monoclinic ordered BeGe<sub>0.5</sub>Sn<sub>0.5</sub>As<sub>2</sub> (Cc, monoclinic) / ML-r2SCAN+rVV10 / crystal binding energy relative to isolated atoms 3.68 eV atom⁻¹
Y2Mg4Sn3Ge (P-4m2) / ML-DFT-r2SCAN / predicted band gap in the presence of spin-orbit coupling 0.00 eV
orthorhombic Ag13 Zn3 (Amm2, orthorhombic) / ML-DFT-r2SCAN / visible light transmittance of a 10 nm film 46.9 %
cubic In2 O4 Sn1 (Fd-3m, cubic) / ML-DFT-r2SCAN / VB1–VB2 splitting 0.487 eV